compound; space group; functional; remark; result
Zr10AlSb6; P-31m; ML-r2SCAN; without LO-TO splitting; maximum zone-center phonon frequency (no LO-TO splitting) 310 1/cm
CrSBr; Pmmn; ML-r²SCAN+U+rVV10 and HSE06; -; optical dielectric constant 6.41